Calculated results with some random noise added

4H-SiC, As at a site normally held by Si adjacent to an interstitial C atom by approximate HSE06 -> +3/+2 level below the conduction band minimum 3.32 eV
α-Al2O3, chlorine on the oxygen site paired with a V_Al vacancy by approximate HSE06 (remark: Cl_O–v_Al can rearrange into a lower defect) -> +1/0 level below the conduction band minimum 6.18 eV
hafnon, HfSiO4, Ti substituting for Hf directly beside one B atom in place of a host Si atom by approximate HSE06 (remark: the host may rearrange around B_Si–Ti_Hf(+1)) -> depth of the +1/0 level below the CBM 6.26 eV